Rough figures, taken from calculations and perturbed at random

{"compound": "bixbyite Sc2O3", "system": "+5 state of P(i)", "method": "approximate r2SCAN", "remark": "r2SCAN's barrier changed by -0.66 eV from the smaller supercell to the larger, so it may not be converged in the cell's size", "activation energy for migration (in all three dimensions) [eV]": 2.41}
{"compound": "SiC", "space_group": "P63mc", "system": "Te migration by the vacancy mechanism, 4H, on Si's site, paired with a vacancy of Si, charge -2", "method": "approximate r2SCAN", "migration energy (within the (0 0 1) plane) [eV]": 4.27}